| formula | space group | system | method | remark | result |
|---|---|---|---|---|---|
| OsAsTe | P2_1/c, monoclinic | (111) surface | ML-r2SCAN+rVV10 | - | ionization energy 5.0 eV |
| ordered In0.875Al0.125P | F-43m, cubic | substitutional Au impurity at the In site (Au_In), under the most favorable growth conditions for the defect | ML-r2SCAN+rVV10 with HSE06 band edges | further charges may be stable | formation energy with Fermi level in mid gap 1.8 eV |
| MnIrTe4 | P2/m, monoclinic | (001) surface | an ML model of the study of adsorption in HSE06 (starting from r2SCAN's structures) | - | adsorption energy of CO by HSE06 -0.4 eV |
| Te2S4 | P-1, triclinic | (001) surface | ML-r2SCAN+rVV10 | - | surface energy 0.2 J/m² |
| K2Ge6P5 | I4/mmm, tetragonal | - | ML-r2SCAN | - | shear modulus 20 GPa |
| NiB on 6H-SiC(000-1) | - | - | ML-r2SCAN | - | interface energy 1.5 J/m² |
| W31Y28Ta18Ni23 metallic glass | - | - | ML-r2SCAN | a learned potential made the glass; the modulus is about 15% above a fully relaxed glass's | Young's modulus 86 GPa |
| Zn5Te4S | Imm2 | Fe on Zn's site, in the growth that favours it most | ML-r2SCAN+rVV10 with HSE06 band edges | further charges may be stable | formation energy with Fermi level in mid gap 0.3 eV |
| cubic CoSi2(111) on rhombohedral NaHF2(01-12) | - | - | ML-r2SCAN+rVV10 with HSE06 band edges | this method failed a lab check | electron barrier 3.5 eV |
| TiTe2–monolayer HfS2 interface | - | - | ML-r2SCAN+rVV10 with HSE06 band edges | this method failed a lab check | electron barrier 0.3 eV |
| Mo | Im-3m | dilute Au solute | ML-r2SCAN | - | heat of solution from its element 1.3 eV |
| tetragonal CdZnTe2(100) [zincblende (110)]/orthorhombic Ba2ZnSb2(110) junction | - | - | ML-r2SCAN+rVV10 with HSE06 band edges | - | valence offset (film less substrate) -1.0 eV |